RhTa2B2 (P4/mbm) / ML-r2SCAN meta-GGA / electron-phonon resistivity at 300 K: 41.4 μΩ-cm
YZn2 (No. 74) / ML-r2SCAN meta-GGA / electron-phonon resistivity at 300 K: 35.3 μΩ-cm
Ga3SbAs2 (P42/mmc) / ML-r2SCAN meta-GGA / electron-phonon resistivity at 300 K: 32.9 μΩ-cm
Ba2PdPt3Ge4 (No. 31) / ML-r2SCAN meta-GGA / electron-phonon resistivity at 300 K: 47 μΩ-cm
Ti13V2MoC10 (No. 160) / ML-r2SCAN meta-GGA / electron-phonon resistivity at 300 K: 64 μΩ-cm
Hf3AlNi8GeAs4 (No. 12) / ML-PBEsol+SOC / electron-phonon resistivity at 300 K: 63 μΩ-cm
NbIn3Ag9 (No. 82) / ML-r2SCAN meta-GGA / electron-phonon resistivity at 300 K: 34.7 μΩ-cm
Y3AuN (No. 63) / ML-r2SCAN meta-GGA / electron-phonon resistivity at 300 K: 98 μΩ-cm
Ca6YGaAg7Au3 (C2/m) / ML-GGA-PBEsol / electron-phonon resistivity at 300 K: 28.2 μΩ-cm
Mn15Cu14Sn7Ge8 (Pmmn) / ML-GGA-PBEsol / electron-phonon resistivity at 300 K: 53 μΩ-cm
Fe2Pd (No. 63) / ML-GGA-PBEsol / electron-phonon resistivity at 300 K: 4.8 μΩ-cm
La2Ni2Sn (No. 71) / ML-PBEsol+SOC / electron-phonon resistivity at 300 K: 83 μΩ-cm